Estimated by a model fitted to DFT

Within ML-predicted DFT-HSE06, migration of the chlorine interstitial in LaAlO₃ (#167) (rhombohedral, 3+ charge state) is found to have a migration barrier of 1.92 eV.
Within ML-estimated DFT-HSE06, Se on P's site next to Ti on In's site in zinc-blende InP (F-43m) is found to have a binding energy E_b for (Se_P-Ti_In)•• from Se_P• + Ti_In• (positive = bound) of -0.45 eV.
Within ML-DFT-HSE06, the complex formed by germanium incorporated on the strontium sublattice and sulfur incorporated on the oxygen sublattice (Ge_Sr–S_O) in tetragonal SrTiO₃ is found to have a binding energy E_b for (Ge_Sr-S_O)•••••••• from Ge_Sr•• + S_O•••••• (positive = bound) of 0.45 eV.
Within estimated DFT-HSE06, the complex formed by lutetium incorporated on the zinc sublattice and a zinc interstitial (Lu_Zn–Znᵢ) in wurtzite ZnO (#186) is found to have a binding energy E_b for neutral defects (positive = bound) of -0.27 eV.
Within ML-estimated DFT-HSE06, the complex formed by cadmium incorporated on the zinc sublattice and zirconium incorporated on the zinc sublattice (Cd_Zn–Zr_Zn) in InGaZnO₄ (#10) (an ordered alloy) is found to have a binding energy E_b for (Cd_Zn-Zr_Zn)•• from Cd_Zn× + Zr_Zn•• (positive = bound) of 0.13 eV.
Ga on B's site next to I on N's site in h-BN (P63/mmc) was studied in ML-predicted DFT-HSE06, where its binding energy E_b for (Ga_B-I_N)• from Ga_B× + I_N• (positive = bound) equals 2.02 eV.
Within surrogate DFT-r2SCAN, vacancy-mediated manganese diffusion on the nitrogen sublattice in TiN (#225) (rock-salt) is found to have a migration barrier of 4.24 eV.
Migration of the manganese interstitial in SiC (#216) (3C, neutral charge state) was studied in estimated DFT-r2SCAN, where its migration barrier equals 2.58 eV.